Learned estimates of DFT results for possibly hypothetical materials (not first-principles results).

[ML-HSE06+SOC] In₀.₃₁₂₅Al₀.₀₆₂₅Ga₀.₆₂₅As₀.₈₁₂₅Sb₀.₁₈₇₅–In₀.₁₈₇₅Al₀.₇₅Ga₀.₀₆₂₅As₀.₈₁₂₅Sb₀.₁₈₇₅ heterointerface on a (001) InP substrate (remark: this method failed a lab check): electron barrier from the first layer into the second = 0.69 eV
[ML-HSE06+SOC] In₀.₈₇₅Ga₀.₁₂₅P–Al₀.₉₃₇₅Ga₀.₀₆₂₅As₀.₄₃₇₅Sb₀.₅₆₂₅ heterointerface on a (001) GaSb substrate (remark: this method failed a lab check): electron barrier from the first layer into the second = 0.68 eV
[ML-HSE06+SOC] Al₀.₅₆₂₅Ga₀.₄₃₇₅Sb–Al₀.₃₁₂₅Ga₀.₆₈₇₅As₀.₄₃₇₅Sb₀.₅₆₂₅ heterointerface on a (001) Al₀.₅₆₂₅Ga₀.₄₃₇₅Sb substrate (remark: this method failed a lab check): electron barrier from the first layer into the second = -0.57 eV
[ML-HSE06+SOC] Al0.375Ga0.625As0.5625Sb0.4375/Al0.25Ga0.75As0.5625Sb0.4375 on InP(110) (remark: this method failed a lab check): electron barrier from the first layer into the second = -0.13 eV
[ML-HSE06+SOC] AlAs₀.₇₅P₀.₂₅–In₀.₁₂₅Al₀.₈₇₅As₀.₉₃₇₅Sb₀.₀₆₂₅ heterointerface on a (001) GaAs substrate (remark: this method failed a lab check): electron barrier from the first layer into the second = 0.13 eV
[ML-HSE06+SOC] In₀.₆₂₅Al₀.₃₇₅As₀.₇₅P₀.₂₅–Al₀.₈₇₅Ga₀.₁₂₅As₀.₆₈₇₅Sb₀.₃₁₂₅ heterointerface on a (001) In₀.₆₂₅Al₀.₃₇₅As substrate (remark: this method failed a lab check): electron barrier from the first layer into the second = 0.38 eV
[ML-HSE06+SOC] Al0.6875Ga0.3125As/ZnS0.4375Se0.5625 on InP(110) (remark: this method failed a lab check): electron barrier from the first layer into the second = -0.44 eV
[ML-HSE06+SOC] In0.375Al0.1875Ga0.4375N/Al0.6875Ga0.3125N on AlN(0001) (remark: this method failed a lab check): electron barrier from the first layer into the second = 1.65 eV
[ML-HSE06+SOC] Si₀.₅Ge₀.₄₃₇₅Sn₀.₀₆₂₅–germanium heterointerface on a (110) Si₀.₇₅Ge₀.₂₅ substrate (remark: this method failed a lab check): electron barrier from the first layer into the second = 0.17 eV
[ML-HSE06+SOC] zinc telluride–magnesium selenide heterointerface on a (001) GaAs substrate (remark: this method failed a lab check): electron barrier from the first layer into the second = -0.29 eV
[ML-HSE06+SOC] In₀.₅₆₂₅Al₀.₃₇₅Ga₀.₀₆₂₅As–Al₀.₅Ga₀.₅Sb heterointerface on a (001) InP substrate (remark: this method failed a lab check): electron barrier from the first layer into the second = 0.56 eV
[ML-HSE06+SOC] In0.0625Al0.3125Ga0.625P/In0.125Ga0.875P on In0.1875Ga0.8125P(001) (remark: this method failed a lab check): electron barrier from the first layer into the second = 0.18 eV
[ML-HSE06+SOC] GaSb/In0.6875Al0.3125As on InP(001) (remark: this method failed a lab check): electron barrier from the first layer into the second = -0.62 eV
[ML-HSE06+SOC] AlAs₀.₇₅P₀.₂₅–Hg₀.₁₈₇₅Zn₀.₅Mg₀.₃₁₂₅S heterointerface on a (110) GaAs substrate (remark: this method failed a lab check): electron barrier from the first layer into the second = -0.42 eV
[ML-HSE06+SOC] magnesium telluride–CdS₀.₃₇₅Se₀.₃₇₅Te₀.₂₅ heterointerface on a (001) GaSb substrate (remark: this method failed a lab check): electron barrier from the first layer into the second = -1.58 eV
[ML-HSE06+SOC] cadmium sulfide–Zn₀.₃₁₂₅Cd₀.₁₈₇₅Mg₀.₅Se₀.₇₅Te₀.₂₅ heterointerface on a (001) In₀.₁₈₇₅Al₀.₈₁₂₅As substrate (remark: this method failed a lab check): electron barrier from the first layer into the second = 0.87 eV